Surrogate-model predictions:

At the ML-r2SCAN+rVV10 level, Ba4BiSbO (I4mm) shows an isochoric specific heat at 298 K of 0.189 J/(g K).
At the ML-r2SCAN level, rhombohedral SrGa2Sb2O7 (R32) shows an isochoric specific heat at 298 K of 0.398 J/(g K).
At the ML-r2SCAN+rVV10 level, triclinic Ga2MoS4 (P-1) shows an isochoric specific heat at 298 K of 0.421 J/(g K).
At the ML-r2SCAN+U level, tetragonal Rb14Ba7MgCo8F47 (I-42d) shows an isochoric specific heat at 298 K of 0.492 J/(g K).
According to ML-r2SCAN, monoclinic NaHoW2O8 (P2/c) has an isochoric specific heat at 298 K of 0.328 J/(g K).
At the ML-r2SCAN level, monoclinic neodymium niobate (NdNbO4) (P2/c) shows an isochoric specific heat at 298 K of 0.387 J/(g K).
At the ML-r2SCAN+rVV10 level, Hg6Te4SeS (P-1) shows an isochoric specific heat at 298 K of 0.159 J/(g K).
At the ML-r2SCAN level, tetragonal AgCuCdSiSe4 (I-4) shows an isochoric specific heat at 298 K of 0.298 J/(g K).
According to ML-r2SCAN, Pd2Tm2O7 (P4/mcc) has an isochoric specific heat at 298 K of 0.312 J/(g K).
At the ML-r2SCAN level, tetragonal Cu2RhSn (P4/mmm) shows an isochoric specific heat at 298 K of 0.274 J/(g K).
According to ML-r2SCAN, Y2B3O8 (C2/m) has an isochoric specific heat at 298 K of 0.602 J/(g K).
At the ML-r2SCAN+rVV10 level, Mn2SeO7 (P-1) shows an isochoric specific heat at 298 K of 0.584 J/(g K).
At the ML-r2SCAN level, hexagonal Au3Cl4 (P6_3/m) shows an isochoric specific heat at 298 K of 0.224 J/(g K).
According to ML-r2SCAN, Be4B6O12S (P21/c) has an isochoric specific heat at 298 K of 0.842 J/(g K).
At the ML-r2SCAN level, monoclinic BaCoTeO5 (C2/c) shows an isochoric specific heat at 298 K of 0.384 J/(g K).
At the ML-r2SCAN level, AlVO4 (P3121) shows an isochoric specific heat at 298 K of 0.722 J/(g K).
At the ML-r2SCAN level, orthorhombic Ga5Se5H (Pmn2_1) shows an isochoric specific heat at 298 K of 0.327 J/(g K).
At the ML-r2SCAN level, orthorhombic BaCuScTeFe2 (Cmcm) shows an isochoric specific heat at 298 K of 0.297 J/(g K).
At the ML-r2SCAN level, monoclinic Sc4SeS5 (C2/m) shows an isochoric specific heat at 298 K of 0.543 J/(g K).
According to ML-r2SCAN, Cu4Ga (C222) has an isochoric specific heat at 298 K of 0.366 J/(g K).
At the ML-r2SCAN level, tetragonal YTaSi2O8 (I-4m2) shows an isochoric specific heat at 298 K of 0.442 J/(g K).
According to ML-r2SCAN, rhombohedral GeInPSe (R3m) has an isochoric specific heat at 298 K of 0.312 J/(g K).
At the ML-r2SCAN level, ErWB4 (Pbam) shows an isochoric specific heat at 298 K of 0.252 J/(g K).
At the ML-r2SCAN level, monoclinic TaTi5N5 (C2/m) shows an isochoric specific heat at 298 K of 0.424 J/(g K).
At the ML-r2SCAN level, hexagonal Ba5Mg4 (P6_3/mcm) shows an isochoric specific heat at 298 K of 0.285 J/(g K).
According to ML-r2SCAN+U, orthorhombic ZnCoPtO4 (Imma) has an isochoric specific heat at 298 K of 0.351 J/(g K).
At the ML-r2SCAN level, cubic Ti4Ta3N (Pm-3m) shows an isochoric specific heat at 298 K of 0.240 J/(g K).
According to ML-r2SCAN+U, MgMoO3 (C2221) has an isochoric specific heat at 298 K of 0.555 J/(g K).
According to ML-r2SCAN+rVV10, monoclinic Ti3Nb9Se16S8 (P2/m) has an isochoric specific heat at 298 K of 0.331 J/(g K).
According to ML-r2SCAN+rVV10, trigonal Y2Sn2SeLa3 (P3m1) has an isochoric specific heat at 298 K of 0.216 J/(g K).
According to ML-r2SCAN, ScFeRu2 (C2/m) has an isochoric specific heat at 298 K of 0.307 J/(g K).
According to ML-r2SCAN, rhombohedral SrHf4(PO4)6 (R-3) has an isochoric specific heat at 298 K of 0.419 J/(g K).